Estimated by a model fitted to DFT

Formula & Functional & Remark & Result \\
\hline
Pm-3m TbHg(111) on P-31m Ta2N(0001) & ML-estimated r2SCAN+rVV10 & - & work of separation (WoS) 3.59 J/m² \\
Ca(111) on MgB2(10−11) (aluminium diboride structure) & ML-estimated r2SCAN+rVV10 & this method has passed no lab check, and failed one on pairs that react & interfacial cleavage energy 1.79 J/m² \\
hexagonal TaB$_{2}$ (10-12) deposited on trigonal SnS$_{2}$ (0001) & ML-estimated r2SCAN+rVV10 & this method failed a lab check: work of separation & work of separation (WoS) 2.13 J/m² \\
cubic YPd$_{3}$ (100) deposited on cubic Co$_{2}$MnSi (110) & ML-estimated r2SCAN+rVV10 & - & work of separation (WoS) 3.6 J/m² \\
cubic Co$_{2}$FeAl (100) deposited on tetragonal KGa$_{3}$ (112) & ML-estimated r2SCAN+rVV10 & this method failed a lab check: work of separation & work of separation (WoS) 2.91 J/m² \\
P42/mnm IrO2(100) on P63/mmc V2GaC(0001) & ML-estimated r2SCAN+rVV10 & - & work of separation (WoS) 5.79 J/m² \\
P4/mmm FePd(101) on Pm-3m YAg(110) & ML-estimated r2SCAN+rVV10 & - & work of separation (WoS) 3.05 J/m² \\
tetragonal CuInS$_{2}$ (101) deposited on cubic KZnF$_{3}$ (110) & ML-estimated r2SCAN+rVV10 & - & work of separation (WoS) 0.86 J/m² \\
P-31m Ta2N(0001) on P4/nmm CuMnAs(001) & ML-estimated r2SCAN+rVV10 & - & work of separation (WoS) 4.43 J/m² \\
cubic PdSb$_{2}$ (111) deposited on cubic Rb$_{2}$S (111) & ML-estimated r2SCAN+rVV10 & this method failed a lab check: work of separation & work of separation (WoS) 0.64 J/m² \\
tetragonal Mo$_{5}$Ge$_{3}$ (100) deposited on tetragonal TiAl (101) & ML-estimated r2SCAN+rVV10 & - & work of separation (WoS) 2.8 J/m² \\
cubic Cr$_{3}$Si (100) deposited on cubic ErSb (100) & ML-estimated r2SCAN+rVV10 & - & work of separation (WoS) 2.82 J/m² \\
cubic Ir$_{3}$Ge$_{7}$ (110) deposited on hexagonal Co (0001) & ML-estimated r2SCAN+rVV10 & - & work of separation (WoS) 3.25 J/m² \\
hexagonal Sc$_{5}$Ge$_{3}$ (10-10) deposited on tetragonal LaOCl (001) & ML-estimated r2SCAN+rVV10 & this method failed a lab check: work of separation & work of separation (WoS) 0.8 J/m² \\
cubic HfRu (110) deposited on cubic CsF (100) & ML-estimated r2SCAN+rVV10 & this method failed a lab check: work of separation & work of separation (WoS) 0.84 J/m² \\
cubic Al (100) deposited on cubic VIr$_{3}$ (110) & ML-estimated r2SCAN+rVV10 & - & work of separation (WoS) 5.34 J/m² \\
tetragonal BaMoO$_{4}$ (112) deposited on rhombohedral Ge$_{4}$As$_{2}$Te$_{7}$ (0001) & ML-estimated r2SCAN+rVV10 & - & work of separation (WoS) 0.41 J/m² \\
cubic YPt$_{2}$ (111) deposited on trigonal SrZn$_{2}$As$_{2}$ (0001) & ML-estimated r2SCAN+rVV10 & this method failed a lab check: work of separation & work of separation (WoS) 1.95 J/m² \\
cubic Cu (110) deposited on trigonal Ta$_{2}$N (10-10) & ML-estimated r2SCAN+rVV10 & - & work of separation (WoS) 3.28 J/m² \\
hexagonal TaB$_{2}$ (10-11) deposited on trigonal SrMg$_{2}$Sb$_{2}$ (0001) & ML-estimated r2SCAN+rVV10 & this method failed a lab check: work of separation & work of separation (WoS) 1.28 J/m² \\
cubic TiRe (111) deposited on hexagonal Co (0001) & ML-estimated r2SCAN+rVV10 & - & work of separation (WoS) 4.43 J/m² \\
orthorhombic PtSi (100) deposited on cubic Cr (100) & ML-estimated r2SCAN+rVV10 & - & work of separation (WoS) 3.6 J/m² \\
tetragonal MoSi$_{2}$ (110) deposited on cubic TiIr$_{3}$ (100) & ML-estimated r2SCAN+rVV10 & - & work of separation (WoS) 5.32 J/m² \\
Ru(0001) on YB-ended YB2(11−21) (aluminium diboride structure) & ML-estimated r2SCAN+rVV10 & this method has passed no lab check, and failed one on pairs that react & interfacial cleavage energy 4.39 J/m² \\